Surrogate-model predictions

Formula & Theory & Work of interfacial separation [J m⁻²] \\
\hline
Fm-3m Fe3Al(110) on P-3m1 Ta2C(0001) & ML-predicted r2SCAN+rVV10 & 4.8 \\